Task: estimate the ML-DFT-r2SCAN result for the V3Sn/6H-SiC (000-1) metal-semiconductor junction.
Answer: interface energy E_int 1.53 J m⁻²